Surrogate-model predictions for known or invented materials

Task: estimate the ML-r2SCAN result for CuSO4 (Pnma).
Answer: widest gap in the phonon density of states 259 1/cm

Task: estimate the ML-r2SCAN result for HfTa3Hg3PS7 (R-3m).
Answer: widest gap in the phonon density of states 47 1/cm

Q: What does ML-r2SCAN give for CuPt3O12 (R3c)?
A: The widest gap in the phonon density of states is 226 1/cm.

Q: What does ML-r2SCAN+rVV10 give for Ba10Si2PdSe3O10 (P6_3/mmc)?
A: The widest gap in the phonon density of states is 221 1/cm.

Q: What does ML-r2SCAN give for TiSr2O4 (P2_1/c)?
A: The widest gap in the phonon density of states is 229 1/cm.

Task: estimate the ML-r2SCAN+U result for Ba2SnO3 (P63).
Answer: widest gap in the phonon density of states 111 1/cm

Q: What does ML-r2SCAN+rVV10 give for SnSe (P4_2/mbc)?
A: The widest gap in the phonon density of states is 1 1/cm.

Task: estimate the ML-r2SCAN+rVV10 result for Ra2Ge2Se5 (Pnma).
Answer: widest gap in the phonon density of states 40 1/cm

Q: What does ML-r2SCAN give for Ba2TiO4 (I4/mmm)?
A: The widest gap in the phonon density of states is 17 1/cm.

Q: What does ML-r2SCAN give for CrAlBeS4 (Imma)?
A: The widest gap in the phonon density of states is 13 1/cm.

Q: What does ML-r2SCAN give for Al10MgO16 (Cm)?
A: The widest gap in the phonon density of states is 2 1/cm.

Q: What does ML-r2SCAN give for Er2S3 (Pnma)?
A: The widest gap in the phonon density of states is 8 1/cm.

Q: What does ML-r2SCAN give for AuTa2S4 (Imm2)?
A: The widest gap in the phonon density of states is 33 1/cm.

Q: What does ML-r2SCAN+rVV10 give for TlHAc2O4 (P2_1/c)?
A: The widest gap in the phonon density of states is 1474 1/cm.

Task: estimate the ML-r2SCAN result for Ag3FeC6Co6 (P-31m).
Answer: widest gap in the phonon density of states 253 1/cm

Task: estimate the ML-r2SCAN+rVV10 result for HgAg2SiAs2Se2 (P2_1/c).
Answer: widest gap in the phonon density of states 112 1/cm

Q: What does ML-r2SCAN+rVV10 give for Ca5Sb3F (I4/mcm)?
A: The widest gap in the phonon density of states is 28 1/cm.

Q: What does ML-r2SCAN+U+rVV10 give for Co5Ba3F17 (P-31m)?
A: The widest gap in the phonon density of states is 8 1/cm.

Task: estimate the ML-r2SCAN result for W2N5 (Pbcm).
Answer: widest gap in the phonon density of states 307 1/cm

Q: What does ML-r2SCAN give for Y4B4O11F2 (C2/c)?
A: The widest gap in the phonon density of states is 104 1/cm.

Q: What does ML-r2SCAN give for Mg2HfZrN4 (P2/m)?
A: The widest gap in the phonon density of states is 0 1/cm.

Q: What does ML-r2SCAN+U give for BiWFeO6 (P-31c)?
A: The widest gap in the phonon density of states is 44 1/cm.

Q: What does ML-r2SCAN give for Sn3La4O12 (P-4m2)?
A: The widest gap in the phonon density of states is 14 1/cm.

Q: What does ML-r2SCAN give for TiOF (P-1)?
A: The widest gap in the phonon density of states is 0 1/cm.

Q: What does ML-r2SCAN+U+rVV10 give for Ta2FeF12 (P-1)?
A: The widest gap in the phonon density of states is 87 1/cm.

Q: What does ML-r2SCAN+U give for FeBi2MnO6 (R3)?
A: The widest gap in the phonon density of states is 24 1/cm.

Q: What does ML-r2SCAN+rVV10 give for CoBeTm2Cs2S6 (Cmcm)?
A: The widest gap in the phonon density of states is 92 1/cm.

Q: What does ML-r2SCAN give for HfZrO4 (I-4m2)?
A: The widest gap in the phonon density of states is 14 1/cm.

Q: What does ML-r2SCAN give for MgLi3GeAsP22 (Cc)?
A: The widest gap in the phonon density of states is 25 1/cm.

Q: What does ML-r2SCAN+rVV10 give for HgMgTe2 (P-6m2)?
A: The widest gap in the phonon density of states is 53 1/cm.

Task: estimate the ML-r2SCAN+rVV10 result for NpCuO2 (P3m1).
Answer: widest gap in the phonon density of states 74 1/cm

Q: What does ML-r2SCAN give for Rh4Nb2Au (P4/mmm)?
A: The widest gap in the phonon density of states is 0 1/cm.